Output of a DFT surrogate for real and hypothetical materials (not simulated directly).

[ML-DFT (r2SCAN)] crystalline MoZn on amorphous HfO2 (remark: a learned potential made the glass; this method failed a lab check): effective metal work function = 4.01 eV
[ML-r2SCAN+rVV10 with HSE06 band edges] tetragonal La2Pd2O5(110)/trigonal SnS2(0001) stack: valence band step from SnS2 to La2Pd2O5 = 0.93 eV
[ML-DFT (r2SCAN)] Si3Al on amorphous Al2O3 (remark: a learned potential made the glass; this method failed a lab check): effective metal work function = 3.81 eV
[ML-r2SCAN with HSE06 band edges] Hf2Au/Si(111) Schottky contact (remark: this method failed a lab check): n-type Schottky barrier height = 0.32 eV
[ML-DFT (r2SCAN)] 38.9Al2O3-41.7SrO-19.4GeO2 glass (mol%) (remark: a learned potential made the glass): ΔE_f = -3.03 eV/atom
[ML-DFT (r2SCAN)] intermetallic Ca2Ta3GaZn4 (P3m1): plasma frequency ω_p = 2.94 eV
[ML-RPBE] palladium germanide Pd5Ge2 (C2/c), (110) surface: adsorption energy of atomic hydrogen at the GGA-RPBE level = -0.15 eV
[ML-r2SCAN+D3] Te23Ge26S51 glass (remark: a learned potential made the glass): estimated gap without tail states = 1.62 eV
[ML-r2SCAN+rVV10] CaCdGe (Pnma): bulk modulus K = 58 GPa
[ML-DFT (r2SCAN)] yttrium lanthanum oxide Y3LaO6 (Ia-3): optical permittivity ε_opt = 3.83
[ML-r2SCAN with HSE06 band edges] RuB2/InGaAs2(001) Schottky contact (remark: this method failed a lab check): n-type Schottky barrier height = -0.10 eV
[ML-r2SCAN+rVV10] Ti2CCl2/single-layer h-BN junction: ideal work of separation (unrelaxed) = 0.26 J/m²
[ML-hybrid DFT (HSE06)] SrCr2Sb2Pt3O13 (Pc): static relative permittivity = 13.4
[ML-r2SCAN+rVV10] VS2 (vanadium(IV) sulfide) (P-3m1), neutral S-site vacancy (v_S), in the sulfur-rich limit: formation energy = 1.11 eV
[ML-hybrid DFT (HSE06)] RbIn2CeF6 (R-3): estimated band gap = 2.82 eV
[ML-DFT (r2SCAN)] Y3Lu2Al2Ge2C2 (I-4m2): bulk modulus K = 92 GPa
[ML-hybrid DFT (HSE06)] strontium aluminum antimonide Sr3AlSb3 (Cmce), Li atom occupying a Sr lattice site (Li_Sr) (remark: further charges may be stable): (0/-) acceptor level above the valence band = 0.05 eV
[ML-r2SCAN+rVV10 with HSE06 band edges] P31c Si3N4(10-10) on Fm-3m NaH(100): valence band step from NaH to Si3N4 = 0.04 eV
[ML-r2SCAN with HSE06 band edges] Be2Ge2AsSb3 (C2), Al on Be's site, in the growth that favours it most (remark: further charges may be stable): midgap formation energy = 0.71 eV
[ML-r2SCAN+rVV10] CdAl2S4 (cadmium aluminum sulfide) (Pc), (010) surface: surface energy σ = 0.69 J/m²
[ML-r2SCAN+rVV10 with HSE06 band edges] Ir(110)/single-layer SnSe2 junction (remark: this method failed a lab check): n-type Schottky barrier height = 0.27 eV
[ML-DFT (r2SCAN)] amorphous SiO2–HfO2 dielectric stack incorporating a layer of B–Mg–O with cation fractions of 50% B and 50% Mg (remark: a learned potential made the glass; this method failed a lab check; the HfO2 is largely crystalline): ΔV_T = -0.281 V
[ML-r2SCAN+rVV10 with HSE06 band edges] orthorhombic BiVO4(001)/cubic GaAs(110) stack, coincidence cell 2: valence band step from GaAs to BiVO4 = -3.08 eV
[ML-r2SCAN+rVV10 with HSE06 band edges] P-3m1 SrMg2Sb2(0001) on P63mc CdSe(0001)B, fit 2: valence band step from CdSe to SrMg2Sb2 = 1.02 eV
[ML-hybrid DFT (HSE06)] thallium magnesium fluoride TlMgF5 (C2/c): estimated band gap = 5.00 eV
[ML-DFT (r2SCAN)] Y3Ag4Zn2 (Amm2), (102) surface: workfunction = 3.53 eV
[ML-DFT (r2SCAN)] Mg2Ta3NbO10 (P2/c): bulk modulus K = 171 GPa
[ML-DFT (r2SCAN)] Li/InAlAs2(110) Schottky contact: specific interfacial energy = -2.92 J/m²
[ML-r2SCAN+rVV10] HgCsSbS3 (C2/c) (remark: without LO-TO splitting): maximum zone-center phonon frequency (no LO-TO splitting) = 358 cm^-1
[ML-DFT (r2SCAN)] 39.2PbO-18.2La2O3-16.9Nb2O5-25.7ZrO2 glass (mol%) (remark: a learned potential made the glass): dielectric constant κ (static) = 23.4
[an ML model of a dielectric-dependent hybrid + spin-orbit coupling] interface of PbTiO3 with Ba0.5Pb0.5HfO3, coherently strained to (001)-oriented GdScO3 (remark: this method failed a lab check): valence band step from Ba0.5Pb0.5HfO3 to PbTiO3 = 0.52 eV
[ML-r2SCAN+rVV10] CuAu(101) bonded to Al-terminated AlB2(10−14) (remark: this method failed a lab check): work of interfacial separation per unit area = 2.48 J/m²